non-crystalline Sr–Si–Y–O (22.3 at.% Sr, 12.2 at.% Si, 7.6 at.% Y and 58 at.% O) was studied in an ML model of a learned potential, where its volumetric mass density equals 4.11 g/cm^3.
Within an ML model of a learned potential, non-crystalline GaAsSe (atomic ratio Ga:As:Se = 11:41:48) is found to have a volumetric mass density of 4.45 g/cm^3.
non-crystalline Ti–Sc–Sr–Si–O (20.8 at.% Ti, 9.1 at.% Sc, 5.1 at.% Sr, 1.5 at.% Si and 63.4 at.% O) was studied in an ML model of a learned potential, where its volumetric mass density equals 4.20 g/cm^3.
amorphous Si75Y25 oxide was studied in an ML model of a learned potential, where its volumetric mass density equals 2.91 g/cm^3.
non-crystalline La–Si–Mg–Y–O (15.2 at.% La, 13.2 at.% Si, 7.8 at.% Mg, 2.7 at.% Y and 61.1 at.% O) was studied in an ML model of a learned potential, where its volumetric mass density equals 4.58 g/cm^3.
amorphous Si78Ir22 oxide was studied in an ML model of a learned potential, where its volumetric mass density equals 2.87 g/cm^3.
amorphous Si51Al28Sc21 oxynitride with 16% N was studied in an ML model of a learned potential, where its volumetric mass density equals 2.82 g/cm^3.
non-crystalline Si–Al–Ta–O (16.7 at.% Si, 13.6 at.% Al, 4.5 at.% Ta and 65.2 at.% O) was studied in an ML model of a learned potential, where its volumetric mass density equals 3.10 g/cm^3.